{"compound": "single-layer HfS2 supported on In (001)", "method": "ML-r2SCAN+rVV10", "unrelaxed work of separation W_sep [J/m²]": 0.5}
{"compound": "single-layer WSe2 supported on Ag (110)", "method": "ML-r2SCAN+rVV10", "unrelaxed work of separation W_sep [J/m²]": 0.7}
{"compound": "single-layer MoSSe (S side down) supported on Cu3Au (111)", "method": "ML-r2SCAN+rVV10", "unrelaxed work of separation W_sep [J/m²]": 0.8}
{"compound": "monolayer Sb2Te3 on Zn(0001)", "method": "ML-r2SCAN+rVV10", "unrelaxed work of separation W_sep [J/m²]": 0.5}